crystal	functional	remark	formation energy [eV atom⁻¹]
a-Bi0.39Hf0.32Se0.12S0.17	ML-r2SCAN+rVV10	a learned potential made the glass	-0.60
a-Ta0.35Si0.05Te0.6	ML-r2SCAN+rVV10	a learned potential made the glass	-0.24
a-P0.45Si0.38Ti0.17O2.225	ML-r2SCAN+rVV10	a learned potential made the glass	-2.70
amorphous Y52Zr29Mg19 oxide	ML-r2SCAN+rVV10	a learned potential made the glass	-3.64